A fitted model's guesses (not simulated directly).

amorphous Hf-Zr-O-N (cation ratio Hf:Zr = 56:44, N/(N+O) = 0.44) by ML-r2SCAN (remark: a learned potential made the glass) → static dielectric constant ε0 26.7
tetragonal Bi₂O₂Se(101)/rhombohedral Ni₃S₂(101̄1) by ML-r2SCAN+rVV10 (remark: this method failed a lab check) → work of separation W_sep 0.74 J/m^2
Hf₂InN (#194) by ML-r2SCAN → mean linear CTE at 300 K 8.0 10⁻⁶/K
GaAsP (18.75% P)/InAlAs (12.5% In) heterojunction on a (001) GaP substrate by ML-HSE06 + spin-orbit coupling (remark: this method failed a lab check) → conduction band step from the first layer to the second layer -0.50 eV
body-centered tetragonal In(101)/orthorhombic NbB(111) by ML-r2SCAN+rVV10 (remark: this method failed a lab check) → work of separation W_sep 2.33 J/m^2
CsF (Pm-3m) by ML-r2SCAN → ε∞ (r2SCAN) 2.52
Ca₂Zn₄Te₃O₃ (#1) by ML-HSE06 → formation enthalpy -1.49 eV atom⁻¹
LaAgTa₂O₇ (#74) by ML-r2SCANh → clamped-ion dielectric permittivity ε(∞) 4.73